formula & space group & method & electronic polarisability [Å³ per formula unit] \\
\hline
BSI & P4/nmm & ML-r2SCAN and r2SCAN+rVV10 & 9.5 \\
Nb4SnO12 & Cc & ML-HSE06 & 30.1 \\
NaYMg2S4 & P-3m1 & ML-HSE06 & 21.7 \\
FeSc2O4 & Fd-3m & ML-r2SCAN+U and PBEsol+U & 11.1 \\
SnBa2O4 & P21/c & ML-HSE06 & 13.5 \\
MnLa3O7 & Pm & ML-r2SCAN+U and HSE06 & 22.4 \\
LaCl3 & C2/m & ML-r2SCAN and r2SCAN+rVV10 & 11.6 \\
Sn4Lu2O11 & C2/c & ML-r2SCAN and HSE06 & 25.0 \\
strontium bromapatite (Sr5P3O12Br) & - & ML-r2SCAN & 29.6 \\
Ge2SeO7Te & P21 & ML-HSE06 & 17.6 \\
Rb3ScI6O18 & Cmce & ML-HSE06 & 46.6 \\
VNdO4 & Pmn21 & ML-r2SCAN+U and HSE06 & 9.7 \\
Bi2Ba2O5 & P21/c & ML-r2SCAN & 22.3 \\
GaCo4CuSe8 & F-43m & ML-r2SCAN & 48.6 \\
VCo2O5 & Cc & ML-HSE06 & 12.3 \\
columbite-type V2MnO6 & - & ML-HSE06 & 14.4 \\